Calculated results with some random noise added

According to approximate HSE06, a C atom occupying an O site paired with a Nb atom occupying a Hf site in monoclinic HfO2 has a +3/+2 thermodynamic level (from VBM) of 2.89 eV. According to approximate HSE06, the Ge-on-Ga substitution next to one O atom in an interstitial position in β-Ga2O3 has a thermodynamic +1/-1 level above the valence band of 3.03 eV. According to approximate HSE06, the first-neighbour pair formed by the C-on-O substitution and C occupying one O site in HfZrO4 in Pc (an ordered alloy) (remark: a level of C_O–C_O may be missing) has a 0/-2 thermodynamic level (from VBM) of 4.79 eV.